formula & symmetry & case & functional & remark & result \\
\hline
YIn on Si(111), with segregated Er & - & - & ML-r2SCAN with HSE06 band edges & this method failed a lab check; 4f levels left out & n-type Schottky barrier height 0.3 eV \\
a-SiO2/a-HfO2 (oxide layer: 75% Tl + 25% Lu) & - & - & ML-DFT-r2SCAN & a learned potential made the glass; this method failed a lab check; the HfO2 is largely crystalline & V_th shift -0.97 V \\
K2RbNa3Cl6 & Pc, no. 7 & 300 K & ML-r2SCAN+rVV10 & - & k_L (no isotope scattering) 0.8 W m⁻¹ K⁻¹ \\
a-TaNbAlOx (Ta:Nb:Al = 55:32:13) & - & - & ML-r2SCAN with HSE06's shift & a learned potential made the glass; this method failed a lab check & estimated Tauc band gap 4.4 eV \\